Machine-learning estimates, not calculations

| Formula | Space group | System | Theory | Result |
|---|---|---|---|---|
| monoclinic hafnium oxide | P21/c | selenium–iodine complex (SeO–IO) | ML-HSE | binding energy (EF at midgap, positive = bound) 0.6 eV |
| 4H-SiC | P63mc | As on Si's site next to Se on C's site | ML-HSE | binding energy (neutral pair from neutral constituents, positive = bound) 0.8 eV |